Values estimated by a neural network for possibly hypothetical materials (not calculations)

With ML-DFT-r2SCAN, we obtain for tetragonal Ga2AuTi5 (I4/mcm) an E_f of -0.43 eV/atom.
Calculations on trigonal GaMnRbF6 (P312) with ML-r2SCAN+U+rVV10 yield an effective mass of a hole (m*h) of 29.3 m₀.
Calculations on ZrTi on amorphous Al2O3 with ML-DFT-r2SCAN (remark: a learned potential made the glass) yield an unrelaxed W_sep of 3.97 J m-2.
Calculations on tetragonal Zn5Ta4 (I4/mmm) with ML-DFT-r2SCAN yield an estimated band gap Eg of 0.00 eV.
With ML-r2SCAN+D4, we obtain for triclinic GaGeH3CO3 (P-1) a shear modulus G of 15.1 GPa.
With ML-DFT-r2SCAN, we obtain for the (001) surface of Er2O2(SO4) (C2/c) (remark: 4f levels left out) an E_vac − E_VBM of 6.28 eV.
With ML-r2SCAN+rVV10 with HSE06 band edges, we obtain for the Fd-3m ZrMo2(100)/F-43m InAs(110) interface (remark: this method failed a lab check) a Schottky barrier Φn of -0.26 eV.
With ML-r2SCAN+rVV10, we obtain for InGaSe3 (Cm) a CBM effective mass of 0.171 m₀.